Output of a DFT surrogate

compound	space group	theory	result
MnPd6Cu	Fm-3m, No. 225	ML-DFT (r2SCAN)	bulk modulus B 171 GPa
Sn6Ti3S14	Cm, No. 8	ML-DFT (r2SCAN)	hole mass 0.80 m₀